Note: every value here is a machine-learned estimate of the named method's result; none was calculated or measured. Some random noise has been added.

Within the ML-HSE06 approximation, the binding energy (separated minus paired, all defects neutral) for a single C atom replacing As and the B interstitial in adjacent positions in the zinc-blende AlAs lattice takes the value about 3.7 eV.
The value we adopt for the ML-r2SCAN relaxed work of separation of the Nb(110)/TiO2-ended BaTiO3(001) (cubic perovskite structure) boundary decorated with 1.00 ML of Cr (remark: not checked against measurements) is 2.68 J/m2.
This section concerns Sc substituting for Si paired with Sn occupying one Si site at nearest-neighbour distance in silicon, whose pairing energy (isolated neutral defects minus neutral pair, positive if bound) in ML-HSE06 is about 0.5 eV.
For a system consisting of C on a host lattice site at an interface site in the Mo/Si(001) stack (remark: an idealized interface), the ML-r2SCAN interface segregation energy (referenced to the dopant inside the semiconductor, negative if the best interface site attracts it) is -0.36 eV.
What does ML-r2SCAN give for the relaxed separation work of Sb(0001) bonded to Ta-ended ε-Fe2N-type Ta2N(10-11) with N at a coverage of 1.22 ML in between (remark: not checked against measurements)? 0.05 J/m².
For W(110) in contact with andalusite-type Al2SiO5(001) across an interface containing O at an areal density of 8.2 nm^-2 (remark: not checked against measurements), we find the ML-r2SCAN relaxed work of adhesion to be about 0.90 J/m2.
Note that the ML-r2SCAN separation energy per unit area (after relaxation, impurity kept on the side that minimizes the energy) for an overlayer of Al(001) on Ti-ended TiB2(0001) (aluminium diboride structure) with H at 4.2 atoms per nm² at the buried interface (remark: not checked against measurements) is about 3.1 J/m².
[ML-HSE06] The interstitial trapping energy (energy before capture minus energy after, neutral charge states throughout) for the defect in Ge (Fd-3m) made by adding a single Pt interstitial to the vacancy-dopant cluster BV is about 4.2 eV.
Question: For germanium containing a single Ti interstitial attached to a vacancy whose nearest neighbours include one Sb (remark: all defects neutral), what is the interstitial-to-cluster binding energy in ML-HSE06? Answer: about 3.0 eV.
ML-HSE06 predicts the pairwise binding energy for silicon with F on a host lattice site sitting right next to Cu on a host lattice site (remark: all defects neutral) to be 2.2 eV.
Turning to Pd(001) in contact with IrO2(110) (rutile structure) across an interface containing 7.0e14 N atoms per square centimetre (remark: this method has passed no lab check, and failed one on pairs that react), the ML-r2SCAN+rVV10 relaxed work of separation amounts to 2.29 J/m2.
Using ML-r2SCAN, we find that the relaxed film-substrate work of separation for Pt(111) on delafossite-type PtCoO2(01-12) with 10.6 F atoms per square nanometre where the two meet (remark: not checked against measurements) is about 1.78 J/m2.
ML-r2SCAN+rVV10 predicts the interfacial work of separation for the Pb(111)/CaMoO4(112) (scheelite structure) interface with B at 0.43 monolayer coverage (remark: this method failed a lab check: a work of adhesion's change between two substrates) to be 0.4 J/m2.
The segregation energy (dopant energy at the best interface site minus that inside the semiconductor) for the B_i defect at the interface of Si(110) with an overlayer of ScRh3 (remark: an idealized interface), according to ML-r2SCAN, is -3.3 eV.
The value we adopt for the ML-HSE06 neutral-state binding energy of Sb on the Cd sublattice as a nearest neighbour of S substituting for Te in zinc-blende CdTe is 0.33 eV.
